Values estimated by a neural network for known or invented materials.

formula  symmetry  case  method  remark  result
Pd2SrSi2  #129  -  ML-r2SCAN  -  estimated energy band gap 0.0 eV
CdGaCsBr6  #12  -  ML-r²SCAN+rVV10  -  hole mass 4 m₀
VNaTe3  #15  -  ML-r2SCAN  -  high-frequency dielectric constant ε∞ 14
amorphous Sb63Y37 oxynitride with 28% N  -  -  an ML model of a learned potential  -  density ρ 5.2 g/cm³
Ti4C3Bi  #194  (21-30) facet  ML-PBEsol  -  workfunction 3.7 eV
Al2SrC2  #62  -  ML-HSE06  -  estimated energy band gap 1.8 eV
ZnCdSi2P4  #7  -  ML-r²SCAN+rVV10  -  estimated energy band gap 1.7 eV
AlAs0.875P0.125/In0.5Al0.1875Ga0.3125P on GaAs(001)  -  -  ML-HSE06 + SOC  this method failed a lab check  conduction-band edge of In0.5Al0.1875Ga0.3125P above that of AlAs0.875P0.125 0.2 eV
41.8B2O3-34SiO2-24.1ZnO glass (mol%)  -  -  ML-r²SCAN+rVV10  a learned potential made the glass  E_form -2.5 eV atom⁻¹
amorphous La0.8Sc0.2O1.09N0.27 on monolayer WS2  -  -  ML-r²SCAN with hybrid band edges  a learned potential made the glass; this method failed a lab check  conduction-band edge of La0.8Sc0.2O1.09N0.27 above that of WS2 2.6 eV
Ta5Sn3O15  #8  -  ML-r2SCAN  -  enthalpy of formation -2.6 eV atom⁻¹
Mn3TeO6 (trimanganese tellurate)  #148  -  ML-HSE06  -  high-frequency dielectric constant ε∞ 3.8
Ir4NiNb3  #139  (001) facet  ML-r2SCAN  -  workfunction 4.5 eV
Mo2ZnO7  #4  cobalt on the zinc site (Co_Zn)  ML-HSE06  further charges may be stable  charge-state transition level (+/0) referenced to the VBM 1.6 eV
Sb16Si9S75 glass  -  -  ML-r²SCAN+D3  a learned potential made the glass  E_form -0.2 eV atom⁻¹
junction between BiInO3 and Y0.5Bi0.5Sc0.75Lu0.25O3, coherently strained to (001)-oriented PbSnO3  -  -  an ML model of a dielectric-dependent hybrid + SOC  this method failed a lab check  conduction-band edge of Y0.5Bi0.5Sc0.75Lu0.25O3 above that of BiInO3 0.6 eV
Pt (001)/FeB-structured ZrSi (210) interface  -  -  ML-r²SCAN+rVV10  this method failed a lab check  work of separation 4.9 J/m²
amorphous SiO2/HfO2 with a mixed-oxide dipole layer (75% B, 25% Po)  -  -  ML-r2SCAN  a learned potential made the glass; this method failed a lab check; the HfO2 is largely crystalline  ΔVth -0.76 V
amorphous Al48Hf32Ta20 oxide  -  -  ML-r²SCAN+rVV10  a learned potential made the glass  E_form -3.3 eV atom⁻¹
CuNi7Co4  #164  -  ML-r2SCAN  -  intraband plasma frequency 6.6 eV
Ge3N4 (trigermanium tetranitride)  #159  iron on the germanium site (Fe_Ge)  an ML model of the study of a defect (r²SCAN, against HSE06's band edges, with one trapped carrier's self-interaction removed)  further charges may be stable  defect formation energy at mid-gap under the most favorable growth conditions 2.0 eV
AlPtRhTi  #119  -  ML-r2SCAN  -  intraband plasma frequency 2.5 eV
58.7Al2O3-20.6SiO2-20.6SrO glass (mol%)  -  -  ML-r²SCAN with HSE06's shift  a learned potential made the glass; this method failed a lab check  estimated Tauc bandgap Eg 5.7 eV
Ga5Zn2Mg5  #8  -  ML-r2SCAN  -  ρ(300 K) 16 μΩ-cm